compound	space group	system	functional	remark	result
KSmP4O12	C2/c, No. 15	-	ML-r²SCAN	without LO-TO splitting	highest optical phonon frequency at Γ 1332 cm-1
CsTiRuO5Cl2	Pmn21	-	ML-r²SCAN+rVV10	-	E_f -1.9 eV atom⁻¹
Cd2SnTe3	R3m	(11-20) surface	ML-r²SCAN	-	E_surf 0.2 J/m²
R-3m KLaTe2(10-14) on Pm-3m BaSnO3(110)	-	-	ML-r²SCAN+rVV10	this method failed a lab check	W_sep 0.9 J/m²